* PbSnO3/YScO3 heterojunction, pseudomorphic on La0.5Bi0.5Al0.5Sc0.5O3(001): an ML model of a dielectric-dependent hybrid with spin–orbit coupling (remark: this method failed a lab check) hole barrier from the first layer into the second 0.57 eV
* a-GeSiS (atomic ratio Ge:Si:S = 24:23:53): an ML model of a learned potential density 2.34 g/cm³
* Sn3GeTe2S13 (R32, No. 155), 300 K: ML-r2SCAN+rVV10 isotopically pure lattice thermal conductivity 1.60 W/(m K)
* CaBi2 on Ge(110): ML-r2SCAN interface energy 0.19 J/m²
* two-layer Nb2PtO6 slab: ML-r2SCAN+rVV10 (remark: this method failed a lab check) work of separation 0.458 J/m²
* KPN2 (I-42d, No. 122): ML-r2SCAN electronic permittivity 3.79
* HfN(100) contact to InSe monolayer: ML-r2SCAN+rVV10 unrelaxed work of separation 2.21 J/m²
* Ca3MgSc9Al6Hg (P42/n), (100) surface: ML-r2SCAN+rVV10 work function 3.34 eV
* ordered LaGa0.5Al0.5As2 (I-4, No. 82): ML-HSE06 estimated band gap 0.48 eV
* Au4Ni (P2_13, No. 198), Ni_Au–Au_Ni double antisite, charge: 0: ML-r2SCAN energy to exchange two nearby atoms 0.29 eV
* a-GeSiTeSe (atomic ratio Ge:Si:Te:Se = 5:33:18:44): ML-r2SCAN+rVV10 (remark: a learned potential made the glass) Young's modulus 16.2 GPa
* Y7Fe2Se2 (Imm2, No. 44): ML-r2SCAN plasma frequency 1.20 eV
* Zn(0001) on top of SrF2(111): ML-r2SCAN+rVV10 with HSE06 band edges electron barrier 3.39 eV
* PbZn31O16Se16 (C2, No. 5), V_{O}^×, O-rich: ML-HSE06 formation energy 3.37 eV
* amorphous Ge30Se27Te43: ML-r2SCAN+rVV10 (remark: a learned potential made the glass) Young's modulus 19.0 GPa
* Pd(111) on top of HfC(110): ML-r2SCAN+rVV10 (remark: this method failed a lab check) work of separation 4.63 J/m²
* hexagonal BaAg5(0001)/cubic BAs(111)A contact, fit 3: ML-r2SCAN+rVV10 with HSE06 band edges (remark: this method failed a lab check) electron barrier 1.34 eV
* SrPd3P (P4mm, No. 99), (114) surface: ML-PBEsol work function 3.80 eV
* amorphous Ir73Sr20Ta7 oxide: ML-r2SCAN with HSE06's shift (remark: a learned potential made the glass; this method failed a lab check) estimated Tauc gap 3.65 eV
* IrWFeP amorphous alloy (atomic ratio Ir:W:Fe:P = 38:21:19:22): ML-r2SCAN (remark: a learned potential made the glass) formation energy -0.09 eV/atom
* MnIrSn (Cmcm), (011) surface: ML-r2SCAN work function 4.25 eV
* Ba6Ti6VO20 (P-3m1, No. 164): ML-r2SCAN+U (remark: without LO-TO splitting) highest zone-center phonon 801 cm⁻¹
* Mn2AlGe2 (Cm, No. 8): ML-PBEsol bulk modulus 152 GPa
* amorphous Zr73Ta16Nb11 oxide: ML-r2SCAN+rVV10 (remark: a learned potential made the glass) density 5.90 g/cm³